Fm-3m NdSb(100) on P-6m2 WC(10-11) | ML-r²SCAN+rVV10 | contact potential -0.28 eV
hexagonal La(0001)/ScB12(110) junction, coincidence cell 2 | ML-r²SCAN+rVV10 | contact potential -1.92 eV